Q: What does ML-r2SCAN+rVV10 shifted to the HSE06 gap give for CsI4RbS (C2/c, No. 15)?
A: The zero-frequency electronic refractive index is 2.22.

Task: estimate the ML-r2SCAN+rVV10 shifted to the HSE06 gap result for Bi3S8Tl3U (Cm, No. 8).
Answer: zero-frequency electronic refractive index 2.91

Task: estimate the ML-r2SCAN+rVV10 shifted to the HSE06 gap result for Co2MgAs2S6 (C2/c).
Answer: zero-frequency electronic refractive index 2.68

Q: What does ML-r2SCAN+rVV10 shifted to the HSE06 gap give for C9H19ClN2O2S2Ta (Pc)?
A: The zero-frequency electronic refractive index is 1.78.

Q: What does ML-r2SCAN+rVV10 shifted to the HSE06 gap give for C18H15CrFO3 (P-1, No. 2)?
A: The zero-frequency electronic refractive index is 1.83.

Q: What does ML-r2SCAN+rVV10 shifted to the HSE06 gap give for H10RuC8Cl2O2 (P-1, No. 2)?
A: The zero-frequency electronic refractive index is 1.84.

Task: estimate the ML-r2SCAN shifted to the HSE06 gap with spin–orbit coupling result for TlYCl4 (C2/c).
Answer: zero-frequency electronic refractive index 1.85

Task: estimate the ML-r2SCAN+U shifted to the HSE06 gap result for CoIn3O16P2V2 (Pm, No. 6).
Answer: zero-frequency electronic refractive index 1.92

Task: estimate the ML-r2SCAN shifted to the HSE06 gap result for CCl4CuGaO (P-1, No. 2).
Answer: zero-frequency electronic refractive index 1.72

Q: What does ML-r2SCAN shifted to the HSE06 gap with spin–orbit coupling give for Ba2OIF (P63/m)?
A: The zero-frequency electronic refractive index is 1.84.

Q: What does ML-r2SCAN+rVV10 shifted to the HSE06 gap give for BaH16C14N16 (C2/m, No. 12)?
A: The zero-frequency electronic refractive index is 1.73.

Task: estimate the ML-r2SCAN+U shifted to the HSE06 gap result for Fe2Ni2O5 (C2/m, No. 12).
Answer: zero-frequency electronic refractive index 2.27